These calculated values have been blurred a little, so none is exact

| Compound | System | Theory | Remark | Result |
|---|---|---|---|---|
| 4H-SiC | nearest-neighbour pair of a single N interstitial and C occupying one Si site | approximate HSE06 | C_Si–N_i(-1) can rearrange into a lower defect; C_Si–N_i can rearrange into a lower defect; N_i can rearrange into a lower defect | binding energy (positive if they attract) (Fermi level at the conduction band's bottom) 1.75 eV |
| baddeleyite-type HfO2 | Sn_Hf-Ti_Hf pair | approximate HSE06 | - | stabilization energy of the pair in Sn_Hf(0) + Ti_Hf(0) → Sn_Hf–Ti_Hf(0) -0.05 eV |